# Machine-learning estimates for possibly hypothetical materials (not first-principles results)

an ML model of a dielectric-dependent hybrid + SOC run on interface of Sr0.5Pb0.5Hf0.5Ti0.5O3 with Y0.5La0.5LuO3, strained to SrTiO3 (001) (remark: this method failed a lab check) finished: valence band lineup (Sr0.5Pb0.5Hf0.5Ti0.5O3 measured from La0.5Y0.5LuO3) = 0.37 eV
ML-r²SCAN+rVV10 run on ZnAl2SiAs4 (space group I-42m) finished: E_form = -0.43 eV/atom
ML-r2SCAN run on skutterudite SrRu4Sb12 finished: average linear thermal expansion coefficient at 300 K = 9.1 ×10⁻⁶ K⁻¹
ML-r2SCAN run on triclinic magnesium metavanadate (space group P-1), Mg–V antisite pair, charge: 0 finished: swap energy ΔE_swap for two nearby atoms = 2.26 eV